{"formula": "C13H13CuN3O3", "sg": "P21", "case": "(100) surface, from the bulk band edges", "xc": "ML-r2SCAN+U", "ionization potential [eV]": 5.35}
{"formula": "monoclinic manganese zirconium sulfide MnZr3S6(021)", "sg": "Pm", "xc": "ML-RPBE", "adsorption energy of S by RPBE [eV]": -0.69}
{"formula": "GaErO3", "sg": "P3121", "case": "(01-12) surface", "xc": "ML-r²SCAN", "remark": "4f levels left out", "ionization potential [eV]": 6.28}
{"formula": "tetragonal ZrSeF2", "sg": "I4/mmm", "case": "Sn_Zr center", "xc": "ML-HSE06", "remark": "further charges may be stable", "transition level above valence band (+1/0) [eV]": 0.14}
{"formula": "Te6RhZn2", "sg": "R-3m", "case": "(10-14) surface", "xc": "ML-r²SCAN", "work function [eV]": 4.93}
{"formula": "triclinic Sr10Y3Fe2Sb5O30", "sg": "P-1", "xc": "ML-HSE06", "electronic permittivity": 3.78}
{"formula": "MoO2(100) (P4_2/mnm) on Na3OCl(100) (Pm-3m), fit 2", "xc": "ML-r2SCAN+rVV10 with HSE06 band edges", "remark": "this method failed a lab check", "electron barrier [eV]": 1.79}
{"formula": "SrxPb1−xSnO3 (x = 0.5)/PbZrxTi1−xO3 (x = 0.25) on BaTiO3(001)", "xc": "an ML model of a dielectric-dependent hybrid + SOC", "remark": "this method failed a lab check", "electron barrier from the first layer into the second [eV]": -0.48}